Values estimated by a neural network for possibly hypothetical materials (not first-principles results):

- CaZrRu2N2 (No. 194): ML-HSE06 with spin-orbit coupling predicted band gap 0.0 eV
- Cr3PoO8 (P63mc): ML-DFT-HSE06 predicted band gap 0.6 eV